## Ba3Ge2Se2 [No. 43]
ML-r2SCAN meta-GGA results
estimated energy gap: 1.3 eV

## WSe2(0001) on top of Ba2OTe(001), fit 2
ML-r2SCAN+rVV10 results
remark: this method failed a lab check
W_sep: 0.3 J/m^2

## Ge(001) covered by Y2C
ML-r2SCAN with HSE06 band edges results
remark: this method failed a lab check
E_c − E_F at the interface: 0.2 eV

## BaLi2SiSe4(1 0 0) surface [No. 121]
ML-r2SCAN+rVV10 results
surface energy γ: 0.5 J/m^2

## Sr6CdHfY6O18 [No. 148]
ML-r2SCANh results
remark: without LO-TO splitting
highest phonon wavenumber at q = 0 (without LO–TO splitting): 657 cm-1

## ZnS(001) covered by TiSb2
ML-r2SCAN with HSE06 band edges results
remark: this method failed a lab check
E_c − E_F at the interface: 1.2 eV

## Pt3Ti [No. 221], interchange of one Pt atom and one Ti atom, charge: 0
ML-r2SCAN meta-GGA results
formation energy of a close antisite pair: 2.0 eV

## Zr3Ti9Si12Ge2Sb2Ru4 [Cmmm]
ML-r2SCAN meta-GGA results
rigidity modulus: 97 GPa

## Ni6RhZn [P4/mmm]
ML-r2SCAN meta-GGA results
estimated energy gap: 0.0 eV

## Pb3SrO4(01-18) surface [No. 166], from the bulk band edges
ML-r2SCAN meta-GGA results
VBM depth below vacuum: 4.5 eV

## In5YLu6O18 [No. 8], indium vacancy defect (Vac_In)
ML-DD-RSH-CAM results
remark: further charges may be stable
donor level (0/+) above E_v: 1.9 eV

## VSi31O48 [R3]
ML-r2SCAN+U results
bulk modulus B_0: 74 GPa